Estimates, from a fitted model

# ML-estimated atomic volume Ω [Å³]; ML-estimated thermal conductivity [W/(m K)]; ML-estimated formation enthalpy [eV/atom]; ML-estimated highest phonon frequency [cm⁻¹]; ML-estimated melting temperature [K]
LiH2SeNO3: 11.43 1.3 -1.01 2286 583
GeH2I2O6: 13.76 1.3 -0.86 2000 594
Zn3Sr2P4H2O16: 11.90 1.4 -2.50 1856 1245
Mg2PCl: 20.5 3.7 -1.38 347 1441
TlGeSe2: 27.6 0.65 -0.36 258 773
CoH20C4N2Br4O4: 10.87 1.4 -0.56 3235 449
C12H8Cl2Mn0.4Cd0.6N4Se2: 13.44 2.1 0.01 3111 604
K9Yb3Si12O32F2: 14.99 2.5 -3.14 1095 1513
NbBiSr2O6: 14.75 1.2 -2.68 763 1865
AgNi4Pr: 14.96 25 -0.23 281 1456
RuLa3NaO6: 14.32 1.5 -2.94 660 1957
Ti4H6RhCl2N2O: 11.08 3.0 -1.17 1826 1123
Be3Ca2K2F12: 13.22 2.0 -3.72 822 1019
LiCo2: 12.11 35 0.02 368 1173
Eu2B17: 9.60 17 -0.45 1285 2514
Pt3Ca: 16.85 34 -0.68 206 1962
FeH8AsN4Cl3: 12.20 1.5 -0.42 2552 467
CsRb2HoS3: 33.7 0.75 -1.73 290 1238
KSe: 35.3 1.1 -1.10 248 876
CuI2: 32.1 1.5 -0.23 184 649
CrN2F2: 12.41 4.2 -1.30 1430 822
Ni10EuSb6: 15.92 11 -0.38 273 1400
SmNaSiO4: 12.90 2.1 -3.29 943 1681
RbGaN4H8: 10.74 2.0 -0.36 3341 647
GaSe4Br2: 29.7 0.9 -0.44 313 549
MgCa3Sb2O9: 12.01 3.0 -2.67 760 2118
Li2H6PtSr4N4O3: 12.17 2.3 -1.26 2371 1128
KGaS2: 24.9 2.8 -1.26 394 1174
KSbH6C4N2F6: 12.08 1.1 -1.04 2806 429
In2BS: 20.4 17 -0.22 731 941
CaLiAs: 20.7 4.2 -1.16 372 1606
Ba2TbNbCdO7: 15.00 1.3 -3.05 762 2023